Estimated by a model fitted to DFT

- Sc2O3 (Ia-3), vacancy-mediated Se diffusion, bixbyite, on O's site, paired with a vacancy of O, charge 0: ML-r2SCAN migration barrier 3.17 eV
- SiC, Mn(C) diffusing via V(C) [-1], 3C: ML-predicted r2SCAN kinetic barrier to long-range diffusion 4.79 eV
- cubic BN, Cl on N moving with a neighbouring V_N carrying total charge +3: estimated r2SCAN rate-limiting migration barrier 7.12 eV
- Y3Al5O12, Ru interstitial carrying total charge +2, garnet: ML-HSE06 kinetic barrier to long-range diffusion 1.5 eV
- polar orthorhombic HfO2, interstitially diffusing Mg in charge state 0: ML-predicted HSE06 migration barrier 1.84 eV
- Cu2O, +1 state of the interstitial Cr atom, cuprite: ML-predicted r2SCAN rate-limiting migration barrier 0.5 eV
- rock-salt MgO, As_O-V_O pair with charge +3: ML-HSE06 hopping barrier for long-range diffusion 2.6 eV
- ZrO2, B(i) in the -1 charge state, tetragonal: ML-predicted r2SCAN migration barrier 1.58 eV
- Si, Bi_Si with a neighbouring V_Si, q = -2, diamond-cubic: ML-r2SCAN migration energy 1.78 eV
- Ga2O3 (C2/m), interstitial Mn diffusion, β-phase, charge 0: surrogate r2SCAN migration enthalpy 0.11 eV
- HfZrO4, mobile interstitial Al carrying total charge +1, ordered ferroelectric: ML-predicted r2SCAN kinetic barrier to long-range diffusion 2.02 eV
- zinc-blende InP, interstitially diffusing Ni, q = 0: ML-estimated HSE06 long-range migration barrier 0.67 eV